Surrogate-model predictions

Fm-3m Ag (111) on a Pm-3m YMg (110) substrate
functional: surrogate r2SCAN+rVV10
work per unit area to separate the interface into two free surfaces: 2.2 J m-2

I4_1md TaAs (001) on a P6_3/mmc CaIn2P2 (0001) substrate
functional: surrogate r2SCAN+rVV10
remark: this method failed a lab check: work of separation
work per unit area to separate the interface into two free surfaces: 2.68 J m-2

P6_3/mmc PdTe (10-10) on a Pnma Sr3GeO (100) substrate
functional: surrogate r2SCAN+rVV10
remark: this method failed a lab check: work of separation
work per unit area to separate the interface into two free surfaces: 1.52 J m-2

P6_3/mmc PtSn (10-10) on an Im-3m Ta (110) substrate
functional: surrogate r2SCAN+rVV10
work per unit area to separate the interface into two free surfaces: 3.1 J m-2

R-3m NaHF2 (01-12) on a P4_2/mnm SnO2 (100) substrate
functional: surrogate r2SCAN+rVV10
work per unit area to separate the interface into two free surfaces: 1.23 J m-2

Ibam Ba2ZnAs2(110) on P41212 TeO2(110)
functional: surrogate r2SCAN+rVV10
work per unit area to separate the interface into two free surfaces: 1.45 J m-2

Sr (001)–Al-terminated Nb2AlC (0001) interface
functional: surrogate r2SCAN+rVV10
remark: this method has passed no lab check, and failed one on pairs that react
reversible work per unit area to separate the interface into two free surfaces: 1.55 J m-2

Pbcn W2C (010) on a F-43m BN (110) substrate
functional: surrogate r2SCAN+rVV10
remark: this method failed a lab check: work of separation
work per unit area to separate the interface into two free surfaces: 2.59 J m-2

Immm V3B4(001) on Pnnm CuSe2(101)
functional: surrogate r2SCAN+rVV10
work per unit area to separate the interface into two free surfaces: 3.92 J m-2

P-1 HfZrO4 (101) [baddeleyite (-101)] on a P-42_1m BaS3 (101) substrate
functional: surrogate r2SCAN+rVV10
work per unit area to separate the interface into two free surfaces: 0.71 J m-2

Zr (0001)–Sn-terminated CaSnO3 (010) interface
functional: surrogate r2SCAN+rVV10
remark: this method failed a lab check: a work of adhesion's change between two substrates
reversible work per unit area to separate the interface into two free surfaces: 5.12 J m-2

Pnma Co2Si (101) on a Fm-3m Li2Se (111) substrate
functional: surrogate r2SCAN+rVV10
remark: this method failed a lab check: work of separation
work per unit area to separate the interface into two free surfaces: 1.07 J m-2